Machine-learning estimates for materials that may not exist:

[ML-r2SCAN meta-GGA] rhombohedral Ba3Sr2In2 intermetallic [No. 166]: ΔEf = -0.36 eV atom⁻¹
[ML-r2SCAN+rVV10 with HSE06 band edges] rhombohedral bismuth triselenide [No. 166], substitutional O on the Bi site (O_Bi) (remark: further charges may be stable): acceptor ionization energy (0/1-) = 0.24 eV